At the ML-HSE06 level, AgS₂Se₂SnY (Imm2) shows an estimated least direct gap of 1.04 eV.

According to ML-HSE06, Ba4HgIr3O12 (C2/m) has an estimated least direct gap of 1.09 eV.

At the ML-r2SCAN+rVV10 level, RbSi3P2 (Cmc21) shows an estimated least direct gap of 1.25 eV.

At the ML-r2SCAN level, H₃O₁₂RbSb₄ (P1) shows an estimated least direct gap of 2.74 eV.